# Estimates from a network trained on simulations for known or invented materials

Task: estimate the ML-DFT (r2SCAN) result for trigonal BaSnTeO₆ in P312, trigonal (temperature: 300 K).
Answer: median heat-carrier speed 2.5 km s⁻¹

Q: What does ML-r2SCAN+rVV10 give for monoclinic Cs₂RbPaS₄ in P2/m, monoclinic (temperature: 300 K)?
A: The median heat-carrier speed is 1.6 km s⁻¹.

Task: estimate the ML-DFT (r2SCAN) result for Sc2(CN2)3 in C2/m (at 300 K).
Answer: median heat-carrier speed 4.1 km s⁻¹

Q: What does ML-DFT (r2SCAN) give for triclinic Ta₄AgTe₂AuO₁₈ in P1̄, triclinic (temperature: 300 K)?
A: The median heat-carrier speed is 2.4 km s⁻¹.

Q: What does ML-DFT (r2SCAN) give for monoclinic La₃PO₃ in C2/m, monoclinic (temperature: 300 K)?
A: The median heat-carrier speed is 2.3 km s⁻¹.

Task: estimate the ML-r2SCAN+rVV10 result for trigonal CsZn₄P₃ in P31m, trigonal (temperature: 300 K).
Answer: median heat-carrier speed 2.2 km s⁻¹

Task: estimate the ML-r2SCAN+rVV10 result for monoclinic Sr₂GaSbO in P2₁/m, monoclinic (temperature: 300 K).
Answer: median heat-carrier speed 2.0 km s⁻¹

Task: estimate the ML-r2SCAN+rVV10 result for YTmOS2 in P4/nmm (at 300 K).
Answer: median heat-carrier speed 2.7 km s⁻¹

Q: What does ML-DFT (r2SCAN) give for rhombohedral Ca₂GaSbS₆ in R3, rhombohedral (temperature: 300 K)?
A: The median heat-carrier speed is 2.5 km s⁻¹.

Task: estimate the ML-DFT (r2SCAN) result for tetragonal Ca₆CdNiO₈ in P4/mmm, tetragonal (temperature: 300 K).
Answer: median heat-carrier speed 4.1 km s⁻¹

Q: What does ML-DFT (r2SCAN) give for monoclinic Bi₂MgTiO₆ in P2₁/c, monoclinic (temperature: 300 K)?
A: The median heat-carrier speed is 2.4 km s⁻¹.

Task: estimate the ML-DFT (r2SCAN) result for trigonal Hf₆Ti₃Pt₃Se₈S₁₆ in P3̄1m, trigonal (temperature: 300 K).
Answer: median heat-carrier speed 2.2 km s⁻¹

Task: estimate the ML-r2SCAN+rVV10 result for Sr3Te2S in P-3m1 (at 300 K).
Answer: median heat-carrier speed 1.9 km s⁻¹

Q: What does ML-r2SCAN+U give for rhombohedral Sr₃InCrO₆ in R3̄c, rhombohedral (temperature: 300 K)?
A: The median heat-carrier speed is 3.2 km s⁻¹.

Q: What does ML-DFT (r2SCAN) give for rhombohedral VTlF₆ in R3̄, rhombohedral (temperature: 300 K)?
A: The median heat-carrier speed is 1.5 km s⁻¹.

Q: What does ML-DFT (r2SCAN) give for rhombohedral MgMnLa₄Te₈ in R3m, rhombohedral (temperature: 300 K)?
A: The median heat-carrier speed is 1.5 km s⁻¹.

Q: What does ML-r2SCAN+U give for monoclinic MnGdTeO₆ in C2/c, monoclinic (temperature: 300 K)?
A: The median heat-carrier speed is 2.8 km s⁻¹.

Task: estimate the ML-DFT (r2SCAN) result for Na14Cd2O9 in P-3 (at 300 K).
Answer: median heat-carrier speed 2.9 km s⁻¹

Q: What does ML-DFT (r2SCAN) give for tetragonal SrCdSc₂F₁₀ in I4/mmm, tetragonal (temperature: 300 K)?
A: The median heat-carrier speed is 2.6 km s⁻¹.

Q: What does ML-r2SCAN+rVV10 give for monoclinic ordered Ac₂Te₁.₅Se₁.₅ in Cm, monoclinic (temperature: 300 K)?
A: The median heat-carrier speed is 1.6 km s⁻¹.

Q: What does ML-DFT (r2SCAN) give for trigonal CaCd₂S₃ in P3̄m1, trigonal (temperature: 300 K)?
A: The median heat-carrier speed is 2.3 km s⁻¹.

Q: What does ML-DFT (r2SCAN) give for Ho3Te3IBr2 in Pna21 (at 300 K)?
A: The median heat-carrier speed is 1.3 km s⁻¹.

Task: estimate the ML-DFT (r2SCAN) result for monoclinic La(SeO₄)(OH) in C2, monoclinic (temperature: 300 K).
Answer: median heat-carrier speed 2.4 km s⁻¹

Task: estimate the ML-r2SCAN+rVV10 result for CsDyCdTe3 in I-42d (at 300 K).
Answer: median heat-carrier speed 1.3 km s⁻¹

Q: What does ML-r2SCAN+rVV10 give for Rb4MgSnAs4 in P-1 (at 300 K)?
A: The median heat-carrier speed is 1.5 km s⁻¹.

Task: estimate the ML-DFT (r2SCAN) result for orthorhombic KCuHfSe₃ in Cmcm, orthorhombic (temperature: 300 K).
Answer: median heat-carrier speed 1.9 km s⁻¹

Task: estimate the ML-r2SCAN+U result for rhombohedral Ba₃Ca₆Mn₂Co₃O₁₈ in R3̄c, rhombohedral (temperature: 300 K).
Answer: median heat-carrier speed 3.1 km s⁻¹

Q: What does ML-r2SCAN+U give for LiMnCrF6 in P-31c (at 300 K)?
A: The median heat-carrier speed is 2.8 km s⁻¹.

Task: estimate the ML-DFT (r2SCAN) result for monoclinic KGaGe₂O₆ in C2/c, monoclinic (temperature: 300 K).
Answer: median heat-carrier speed 3.1 km s⁻¹

Q: What does ML-DFT (r2SCAN) give for monoclinic Th₆Ni₃Ag₄S₁₇ in Cm, monoclinic (temperature: 300 K)?
A: The median heat-carrier speed is 1.8 km s⁻¹.

Task: estimate the ML-DFT (r2SCAN) result for orthorhombic La₂ScNbO₇ in Imma, orthorhombic (temperature: 300 K).
Answer: median heat-carrier speed 2.9 km s⁻¹

Task: estimate the ML-r2SCAN+U result for monoclinic Mg₂V₃O₈ in C2/m, monoclinic (temperature: 300 K).
Answer: median heat-carrier speed 4.2 km s⁻¹